Learned estimates of DFT results for materials that may not exist:

formula; space group; method; remark; result
Si/Ge1−xSnx (x = 0.03125) heterojunction, (001) orientation, at the in-plane lattice constant of Ge; -; ML-HSE06 with spin–orbit coupling; this method failed a lab check; electron barrier from the first layer into the second 0.74 eV
LiAmP4O12; C2/c; ML-DFT-r2SCAN; -; electronic permittivity 2.75